| formula | symmetry | theory | daylight through a 10 nm film [%] |
|---|---|---|---|
| Ac2TaAgGeN2 | I-4m2 | ML-r²SCAN | 36.3 |